Neural-network predictions for real and hypothetical materials (not simulated directly)

LaCuBi (P63/mmc) by ML-r2SCAN+rVV10 => ε_2^inter(2 eV) 20
Y5In4Ru (P4/mmm) by ML-r2SCAN meta-GGA => ε_2^inter(5 eV) 6.4